Estimated by a model fitted to DFT

Q: What does ML-estimated HSE06 give for an extra Cr atom between lattice sites as a nearest neighbour of As on the Si sublattice in diamond cubic Si (remark: shallow levels aren't counted)?
A: The +2/+1 transition level relative to the CBM (downward) is 0.53 eV.

Task: estimate the ML-predicted HSE06 result for Ca occupying one Cd site in the first coordination shell of Se occupying one Te site in zinc-blende CdTe.
Answer: binding energy (attraction positive) for Ca_Cd(0) + Se_Te(0) → Ca_Cd–Se_Te(0) 0.23 eV

Task: estimate the ML-HSE06 result for N on O's site next to interstitial F in wurtzite ZnO (remark: shallow levels aren't counted).
Answer: +2/+1 transition level relative to the CBM (downward) 1.74 eV

Q: What does ML-estimated HSE06 give for the Na_In substitutional defect next to O at an interstitial site in zinc-blende InP (remark: shallow levels aren't counted)?
A: The (-1/-2) level measured from the valence band maximum is 0.56 eV.

Task: estimate the ML-estimated HSE06 result for Ag(i)^+2 in HfO2 (polar orthorhombic).
Answer: migration enthalpy 1.71 eV

Task: estimate the ML-predicted HSE06 result for the +3 state of N_int in rock-salt MgO.
Answer: diffusion barrier 1.29 eV

Task: estimate the surrogate HSE06 result for N on the P sublattice next to C on the P sublattice in zinc-blende GaP.
Answer: binding energy associated with C_P(-1) + N_P(0) → C_P–N_P(-1) -0.04 eV

Task: estimate the ML-HSE06 result for interstitial vanadium diffusion in tetragonal zirconium(IV) oxide (space group P42/nmc, tetragonal) (doubly positive).
Answer: migration barrier 2.42 eV

Q: What does ML-HSE06 give for Zn in place of one Ge atom next to Zn substituting for Ge in diamond-cubic Ge (space group Fd-3m) (remark: shallow levels aren't counted)?
A: The transition level above valence band (-3/-4) is 0.7 eV.

Task: estimate the surrogate r2SCAN result for substitutional Fe on the Si sublattice diffusing with a Si vacancy [0] in SiC (3C).
Answer: migration enthalpy 4.88 eV

Task: estimate the ML-predicted HSE06 result for Cu on the Ga site next to substitutional Sc on the Ga sublattice in zinc-blende GaAs.
Answer: energy lowering upon pairing, Cu_Ga(-1) + Sc_Ga(0) → Cu_Ga–Sc_Ga(-1) 0.05 eV

Task: estimate the ML-predicted HSE06 result for Al on the Zr sublattice adjacent to Na at a site normally held by Zr in Hf0.5Zr0.5O2 in hafnia's polar orthorhombic form, with Hf and Zr in alternate (001) planes.
Answer: binding energy (positive if they attract) (Al_Zr(0) + Na_Zr(0) → Al_Zr–Na_Zr(0)) 1.39 eV

Task: estimate the ML-r2SCAN result for In atom at an interstitial site [+3] in fluorite CaF2.
Answer: migration barrier 2.29 eV

Task: estimate the ML-HSE06 result for Si on the Al site beside Re on the Al site in wurtzite AlN (remark: shallow levels aren't counted).
Answer: location of ε(+2/+1) above the valence band edge 2.75 eV

Task: estimate the ML-predicted HSE06 result for N at a site normally held by O and Sb at a site normally held by Ga on neighbouring sites in beta-Ga2O3 (space group C2/m) (remark: shallow levels aren't counted).
Answer: transition level for +1/-1 relative to the VBM 4.04 eV

Q: What does estimated HSE06 give for a nearest-neighbor pair of a Ti_Zn substitution and a Si_Ga substitution in crystalline InGaZnO4, with Ga and Zn ordered in rows?
A: The energy gain upon Si_Ga(+1) + Ti_Zn(+2) → Si_Ga–Ti_Zn(+3) is -0.48 eV.